Surrogate-model predictions

Formula & Method & Remark & Work of separation [J/m²] \\
\hline
Pb(111) on Si-ended Mo5Si3(110) (W5Si3 structure) & ML-r2SCAN+rVV10 & this method has passed no lab check, and failed one on pairs that react & 1.18 \\